Estimated by a model fitted to DFT

Within surrogate HSE06, carbon replacing silicon neighboring phosphorus replacing nitrogen in beta-silicon nitride is found to have a binding energy for C_{Si}′ + P_{N}^{×} ⇌ (C_{Si}–P_{N})′ (positive = bound) of 2.4 eV.

A substitutional ruthenium atom neighboring a beryllium interstitial defect in diamond-cubic germanium (space group Fd-3m) was studied in surrogate HSE06, where its binding energy for Ru_{Ge}^{••} + Be_{i}^{×} ⇌ (Ru_{Ge}–Be_{i})^{••} (positive = bound) equals 0.69 eV.

Within ML-predicted HSE06, tin replacing gallium neighboring a beryllium interstitial defect in monoclinic gallium oxide is found to have a binding energy for Fermi level at the host's own trapped hole's level (positive = bound) of -0.77 eV.

Carbon replacing aluminum neighboring scandium replacing aluminum in w-aluminum nitride was studied in estimated HSE06 (remark: shallow levels aren't counted), where its (0/+) defect level above the top of the valence band equals 3.81 eV.